Estimated by a model fitted to DFT

β-gallium(III) oxide, migration of the Fe interstitial, singly positive
functional: ML-predicted r2SCAN meta-GGA
migration barrier: 0.13 eV

HfZrO4 (space group Pc), Be on Zr's site next to N on O's site, an ordered alloy
functional: ML-estimated HSE06 hybrid DFT
binding energy of the complex for neutral defects (positive if bound): 3.26 eV

diamond cubic silicon, Co in an interstitial position next to a Si interstitial (Co_i–Si_i)
functional: ML-HSE06 hybrid DFT
binding energy of the complex for Co_i (q = +1) + Si_i (q = 0) → (Co_i-Si_i) (q = +1) (positive if bound): 1.04 eV

monoclinic hafnia, substitutional Sr on the Hf site next to Ni in an interstitial position (Sr_Hf–Ni_i)
functional: ML-predicted HSE06 hybrid DFT
binding energy of the complex for Sr_Hf (q = -2) + Ni_i (q = +1) → (Sr_Hf-Ni_i) (q = -1) (positive if bound): 0.88 eV

α-aluminum oxide, substitutional As on the Al site next to substitutional Sr on the Al site (AsAl–SrAl)
functional: ML-estimated HSE06 hybrid DFT
remark: shallow levels aren't counted
transition level ε(+1/+2) measured from the VBM: 0.46 eV

CuAu-I ordered InGaAs2 (space group P-4m2), substitutional Sr on the Ga site next to substitutional Sr on the Ga site (SrGa–SrGa), ordered arrangement of the alloy atoms
functional: surrogate HSE06 hybrid DFT
binding energy of the complex for Sr_Ga (q = 0) + Sr_Ga (q = 0) → (Sr_Ga-Sr_Ga) (q = 0) (positive if bound): 0.23 eV

cubic diamond (carbon), substitutional I impurity next to a substitutional N impurity (IC–NC)
functional: estimated HSE06 hybrid DFT
remark: shallow levels aren't counted
transition level ε(-2/-1) measured down from the CBM: 0.24 eV

rutile germania, migration of the Sb interstitial, net charge +5
functional: ML-estimated HSE06 hybrid DFT
migration barrier: 2.1 eV

4H-silicon carbide (space group P63mc), substitutional W on the Si site next to Na in an interstitial position (W_Si–Na_i)
functional: ML-predicted HSE06 hybrid DFT
remark: shallow levels aren't counted
transition level ε(-1/0) measured from the VBM: 3.05 eV

bixbyite In2O3 (space group Ia-3), W on In's site next to interstitial Ni
functional: estimated HSE06 hybrid DFT
binding energy of the complex for W_In (q = +3) + Ni_i (q = 0) + e⁻ → (W_In-Ni_i) (q = +2) (positive if bound): 0.4 eV

wurtzite zinc(II) oxide, Be in an interstitial position next to Ni in an interstitial position (Be_i–Ni_i)
functional: surrogate HSE06 hybrid DFT
binding energy of the complex for Be_i (q = +2) + Ni_i (q = +2) → (Be_i-Ni_i) (q = +4) (positive if bound): -1.7 eV

wurtzite aluminum nitride, substitutional Cd on the Al site next to substitutional Sn on the Al site (CdAl–SnAl)
functional: ML-HSE06 hybrid DFT
binding energy of the complex for Cd_Al (q = 0) + Sn_Al (q = +1) → (Cd_Al-Sn_Al) (q = +1) (positive if bound): 0.09 eV

zinc blende ZnTe, migration of the S interstitial, net charge 0
functional: estimated r2SCAN meta-GGA
migration barrier: 0.61 eV

CaF2 (space group Fm-3m), B on Ca's site next to Y on Ca's site
functional: ML-predicted HSE06 hybrid DFT
binding energy of the complex for B_Ca (q = -1) + Y_Ca (q = +1) → (B_Ca-Y_Ca) (q = 0) (positive if bound): 0.81 eV

rutile stannic oxide, substitutional Si on the O site next to an O vacancy (SiO–VO)
functional: estimated HSE06 hybrid DFT
binding energy of the complex for Si_O (q = -1) + V_O (q = +2) → (Si_O-V_O) (q = +1) (positive if bound): 1.88 eV

disilicon dinitride oxide (space group Cmc21), substitutional C on the N site next to substitutional Cl on the O site (CN–ClO)
functional: ML-HSE06 hybrid DFT
binding energy of the complex for Fermi level in the middle of the gap (positive if bound): 1.07 eV